Approximate values from a learned model for possibly hypothetical materials (not calculations)

We ran ML-DFT-r2SCAN on SrCa2Ti8Zn4In18 (space group #99) and found that its reflectance (λ = 550 nm) is 54 %. When V2AuC (space group #166) is calculated with ML-DFT-r2SCAN, the reflectance (λ = 550 nm) is 58 %.